ML estimates for materials that may not exist (not first-principles results):

We ran ML-r2SCAN on a neutral sulfur-site vacancy (V<sub>S</sub>) in olivine-type Mg<sub>2</sub>GeS<sub>4</sub> (S-rich growth conditions) and found that its formation energy is 1.95 eV. When Pd<sub>5</sub>Au<sub>7</sub> (space group Imm2) is calculated with ML-r2SCAN, the modulus of rigidity (G) is 38.7 GPa. When amorphous Ge<sub>9</sub>Si<sub>7</sub>Sb<sub>15</sub>S<sub>69</sub> is calculated with ML-r2SCAN+D3 (remark: a learned potential made the glass), the formation energy per atom is -0.28 eV/atom. We ran ML-r2SCAN+rVV10 on amorphous (WO<sub>3</sub>)<sub>0.85</sub>(MgO)<sub>0.15</sub> (remark: a learned potential made the glass) and found that its formation energy per atom is -2.32 eV/atom. We ran ML-RPBE on the (110) surface of AlP (space group F-43m) and found that its adsorption energy of OH calculated with the RPBE functional is 0.03 eV. We ran ML-r2SCAN on the (01-18) surface of Mg3B4O (space group R3m) and found that its work function is 3.38 eV. When Ti<sub>2</sub>AlC/AlGaSb<sub>2</sub>(001) is calculated with ML-r2SCAN with HSE06 band edges (remark: this method failed a lab check), the n-type barrier height is 0.43 eV. We ran ML-r2SCAN on Hf<sub>9</sub>TiFe<sub>6</sub>Au<sub>2</sub> (space group P4/mmm) and found that its predicted E<sub>gap</sub> is 0.00 eV.